Estimates, from a fitted model

ML-estimated electronic permittivity
Pb₁.₈₃Cu₀.₃₇Nb₁.₆₃O₆.₃₉, 5.4
Pb1 S1 Se2, 11.0
YF₂.₄Cl₀.₆ (Pnma), 2.68
Ce1 N2 Na2, 6.2
NdYV2O8, 3.96
MgGeP2, 8.2
Co3 Sb4 Se9, 15.6
GeSe₀.₉₄Br₀.₀₆, 12.8
HgPr2S4, 6.9
O9 S2 V2, 3.40
BN₀.₂₅O₀.₇₅, 2.92
I4 Se1, 8.1
Ge3(GaO3)4, 3.13
MnMoF6, 2.33
Al₀.₂₂₄In₀.₀₅₆La₀.₀₄Ga₀.₆₈N, 5.01
Br5 Ge1 Li2 Rb1, 3.46
GaBr2, 3.75
Cr2 Mg1 S5 Sn1, 8.8
MnBi₀.₂₃Sb₁.₇₇Te₄, 30.0
EuBe2P2, 9.6
Eu2 Ge2 O4 Se1, 5.3
Be2 Eu1 Sb2, 11.7
Fe1 K1 O8 Te2, 3.67
Mn₀.₀₁Cr₀.₉₉F₃, 2.55